Machine-learning estimates, not calculations

According to estimated r2SCAN+rVV10, I4/mcm Nb5Ge3(110) on P42/nmc ZrO2(100) (remark: this method failed a lab check: work of separation) has a work of separation of 2.19 J m-2.

According to estimated r2SCAN+rVV10, the Mo(110)/YAlO<sub>3</sub>(001) interface (remark: this method failed a lab check: a work of adhesion's change between two substrates) has a work of separation of 1.99 J m-2.

According to estimated r2SCAN+rVV10, TcP<sub>3</sub>(100) [Pnma] on top of Cu<sub>2</sub>O(111) [Pn-3m] has a work of separation of 1.79 J m-2.

According to estimated r2SCAN+rVV10, Fm-3m Al(110) on R-3m RbLaO2(10-14) (remark: this method failed a lab check: work of separation) has a work of separation of 1.04 J m-2.

According to estimated r2SCAN+rVV10, Ta<sub>4</sub>AlC<sub>3</sub>(0001) [P6<sub>3</sub>/mmc] on top of NbPd<sub>3</sub>(001) [I4/mmm] has a work of separation of 5.24 J m-2.

According to estimated r2SCAN+rVV10, YH<sub>2</sub>(110) [Fm-3m] on top of Nb(111) [Im-3m] has a work of separation of 2.22 J m-2.

According to estimated r2SCAN+rVV10, Ti(10-11) [P6<sub>3</sub>/mmc] on top of Lu(0001) [P6<sub>3</sub>/mmc] has a work of separation of 3.22 J m-2.

At the estimated r2SCAN+rVV10 level, TaN(10-10) [P-62m] on top of Ta<sub>3</sub>N<sub>5</sub>(001) [Cmcm] (remark: this method failed a lab check: work of separation) shows a work of separation of 3.67 J m-2.

At the estimated r2SCAN+rVV10 level, YPt<sub>2</sub>(110) [Fd-3m] on top of Ru<sub>2</sub>Si(010) [Pnma] shows a work of separation of 3.8 J m-2.

According to estimated r2SCAN+rVV10, PtAl(110) [P2<sub>1</sub>3] on top of Pt<sub>3</sub>Si(10-1) [C2/m] has a work of separation of 3.46 J m-2.

At the estimated r2SCAN+rVV10 level, Er(0001) [P6<sub>3</sub>/mmc] on top of HoTl(100) [Pm-3m] shows a work of separation of 2.64 J m-2.

According to estimated r2SCAN+rVV10, YAg(100) [Pm-3m] on top of ZnSb(100) [Pbca] (remark: this method failed a lab check: work of separation) has a work of separation of 2.24 J m-2.

According to estimated r2SCAN+rVV10, Fm-3m TiN(100) on R32 Ni3S2(10-11) has a work of separation of 1.3 J m-2.

At the estimated r2SCAN+rVV10 level, Cu<sub>3</sub>Sn(001) [Pmmn] on top of Nb<sub>2</sub>Se(001) [C2/m] shows a work of separation of 1.15 J m-2.

According to estimated r2SCAN+rVV10, NdCd(100) [Pm-3m] on top of Pt(111) [Fm-3m] has a work of separation of 4.55 J m-2.

At the estimated r2SCAN+rVV10 level, R-3m Sr3V2O8(0001) on P4/nmm LaOCl(001) shows a work of separation of 0.3 J m-2.

According to estimated r2SCAN+rVV10, Sc(0001) on TiSi2(001) (C54 structure) (remark: this method has passed no lab check, and failed one on pairs that react) has a work of separation of 3.37 J m-2.

According to estimated r2SCAN+rVV10, I4/m Ti5Se4(110) on P42/mnm GeO2(110) (remark: this method failed a lab check: work of separation) has a work of separation of 1.1 J m-2.

According to estimated r2SCAN+rVV10, Gd<sub>2</sub>BiO<sub>2</sub>(103) [I4/mmm] on top of Hf<sub>3</sub>Te<sub>2</sub>(001) [I4/mmm] has a work of separation of 0.52 J m-2.

At the estimated r2SCAN+rVV10 level, Fm-3m PtSn2(111) on R-3m SrZrN2(10-14) (remark: this method failed a lab check: work of separation) shows a work of separation of 0.91 J m-2.

At the estimated r2SCAN+rVV10 level, NbRu(110) [P4/mmm] on top of Au(100) [Fm-3m] shows a work of separation of 3.63 J m-2.

According to estimated r2SCAN+rVV10, P6422 TaSi2(0001) on Pm-3m VTc(110) has a work of separation of 5.14 J m-2.

At the estimated r2SCAN+rVV10 level, MoP(0001) [P-6m2] on top of PdHg(110) [P4/mmm] shows a work of separation of 3.35 J m-2.

According to estimated r2SCAN+rVV10, the Re(0001)/WO<sub>3</sub>(001) interface (remark: this method failed a lab check: a work of adhesion's change between two substrates) has a work of separation of 1.13 J m-2.

According to estimated r2SCAN+rVV10, P63/mmc Tc(10-10) on Fd-3m ZrMo2(110) has a work of separation of 4.95 J m-2.

At the estimated r2SCAN+rVV10 level, TaSi<sub>2</sub>(10-10) [P6<sub>4</sub>22] on top of SiO<sub>2</sub>(001) [I-42d] (remark: this method failed a lab check: work of separation) shows a work of separation of 2.21 J m-2.

According to estimated r2SCAN+rVV10, Ni(111) [Fm-3m] on top of HfIr<sub>3</sub>(100) [Pm-3m] has a work of separation of 5.09 J m-2.

According to estimated r2SCAN+rVV10, BP(110) [F-43m] on top of RuSb<sub>2</sub>(010) [Pnnm] has a work of separation of 1.48 J m-2.

According to estimated r2SCAN+rVV10, P63/mmc Ti2InN(0001) on P-4m2 InGaAs2(100) [zincblende (110)] (remark: this method failed a lab check: work of separation) has a work of separation of 2.9 J m-2.

At the estimated r2SCAN+rVV10 level, Mg<sub>4</sub>Nb<sub>2</sub>O<sub>9</sub>(0001) [P-3c1] on top of Ga<sub>2</sub>O<sub>3</sub>(0001) [R-3c] shows a work of separation of 2.56 J m-2.

At the estimated r2SCAN+rVV10 level, the Mo(110)/RuB<sub>2</sub>(210) interface (remark: this method has passed no lab check, and failed one on pairs that react) shows a work of separation of 4.55 J m-2.

At the estimated r2SCAN+rVV10 level, TiRu(110) [Pm-3m] on top of Os(10-11) [P6<sub>3</sub>/mmc] shows a work of separation of 5.74 J m-2.